ThNi<sub>2</sub>(0001)/Sc<sub>2</sub>Si<sub>2</sub>O<sub>7</sub>(110) Schottky contact by ML-r²SCAN+rVV10 with HSE06 band edges (remark: this method failed a lab check) -> electron barrier height 1.7 eV
Cs2PtCl6(110) covered by NiAl(110) by ML-r²SCAN+rVV10 with HSE06 band edges (remark: this method failed a lab check) -> electron barrier height 0.7 eV
HoMg(111)/Ba<sub>2</sub>NF(10-14) Schottky contact by ML-r²SCAN+rVV10 with HSE06 band edges (remark: this method failed a lab check; 4f levels left out) -> electron barrier height 0.0 eV
MoSi<sub>2</sub>(001)/As<sub>2</sub>Te<sub>3</sub>(001) Schottky contact by ML-r²SCAN+rVV10 with HSE06 band edges (remark: this method failed a lab check) -> electron barrier height 0.2 eV
Pm-3m ScPt(111) on Fm-3m LiCl(100) by ML-r²SCAN+rVV10 with HSE06 band edges (remark: this method failed a lab check) -> electron barrier height 3.2 eV
Pr(0001)/ZnSb(100) Schottky contact by ML-r²SCAN+rVV10 with HSE06 band edges (remark: this method failed a lab check; 4f levels left out) -> electron barrier height 0.4 eV
Ti<sub>2</sub>O<sub>3</sub>(11-20)/PtO<sub>2</sub>(100) Schottky contact by ML-r²SCAN+rVV10 with HSE06 band edges (remark: this method failed a lab check) -> electron barrier height 0.9 eV
P63/mmc Ti2AlN(0001) on Cmcm CaPtO3(010) by ML-r²SCAN+rVV10 with HSE06 band edges (remark: this method failed a lab check) -> electron barrier height 1.0 eV